# Machine-learning estimates for materials that may not exist (not first-principles results)

Crystal  Space group  System  Theory  Remark  Result
HgRbSb  P6₃/mmc, no. 194  Sb and Rb on each other's sites, charge: 0  ML-r2SCAN+rVV10  -  ΔE for site exchange of a nearby atom pair 2.98 eV
K (110)–MoB₂ (101̄4) interface  -  -  ML-r2SCAN+rVV10  this method failed a lab check  interfacial work of separation 1.32 J/m2
4H SiC (0001)B with a Nb₅Se₄ (110) overlayer, fit 2  -  -  ML-r2SCAN+rVV10  this method failed a lab check  interfacial work of separation 1.95 J/m2
C₄₃Gd₃Sc₃Si₇  C2/m, no. 12  -  ML-r2SCAN, quasi-harmonic to first order  -  mean linear thermal expansion coefficient at 300 K from r2SCAN 4.8 ppm/°C